Machine-learning estimates (not calculations)

With ML-r2SCAN+rVV10 with HSE06 band edges, we obtain for ZnSe (110) (F-43m) on a TiPtGe (110) (F-43m) substrate a VBO (ZnSe − TiPtGe) of -1.3 eV.
Calculations on migration of the sodium interstitial in V2PuNa3S6 (space group C2/m) (ion charge: 1, path: the easiest) with ML-HSE06 on a learned potential's paths yield a migration barrier of 0.3 eV.
With ML-r²SCAN, we obtain for In3Rh5 (space group Cmmm) a ΔH_f of -0.3 eV/atom.
Calculations on the (0001) surface of MoAgCsCl6 (space group P312) (from the bulk band edges) with ML-HSE06 yield an ionisation energy of 5.7 eV.
Calculations on the PbHfxGe1−xO3 (x = 0.5)/LaxBi1−xScO3 (x = 0.5) interface on a (001) K0.5Ag0.5NbO3 substrate with an ML model of a dielectric-dependent hybrid + SOC (remark: this method failed a lab check) yield a CBO (La0.5Bi0.5ScO3 − PbHf0.5Ge0.5O3) of 0.7 eV.
Calculations on AlRh2 (space group I4/mcm) with ML-PBEsol yield a predicted VBM–CBM gap of 0.0 eV.
Calculations on Sn25Sc27Hf26 (space group P1) with ML-r²SCAN yield a ΔH_f of -0.5 eV/atom.
Calculations on amorphous 69.1SiO2–26.2MgO–4.7Ta2O5 (mol%) with ML-HSE06 (remark: a learned potential made the glass) yield a predicted electronic band gap taking tail states into account of 5.3 eV.